Compound & Space group & System & Functional & Surface energy γ [J/m2] \\
\hline
ZnTaO3F & C2/m & (20-1) surface & ML-r2SCAN & 0.60 \\
lanthanum rhodium silicide (La$_{3}$Rh$_{4}$Si$_{4}$) & I$\bar{4}$3m, No. 217 & (100) surface & ML-r2SCAN & 1.46 \\